Calculated results with some random noise added

baddeleyite-type HfO2, Mg_Hf-V_O pair by approximate HSE06 -> binding energy (positive if they attract) (Mg_Hf(-2) + v_O(+2) → Mg_Hf–v_O(0)) 1.79 eV